At the ML-r2SCAN+rVV10 level, the Ni (111)/wolframite-structured MgWO4 (010) interface (remark: this method failed a lab check) shows an interfacial work of separation of 0.90 J/m². At the ML-r2SCAN+rVV10 level, the Ca (111)/C40-structured TaSi2 (11−21) interface (remark: this method failed a lab check) shows an interfacial work of separation of 2.13 J/m². According to ML-r2SCAN+rVV10, the V (110)/B-ended aluminium diboride-structured ScB2 (11−21) interface (remark: this method failed a lab check) has an interfacial work of separation of 5.61 J/m². At the ML-r2SCAN+rVV10 level, the Pd (111)/Ta-ended TaN (10−12) (tungsten carbide type) interface (remark: this method failed a lab check) shows an interfacial work of separation of 4.92 J/m².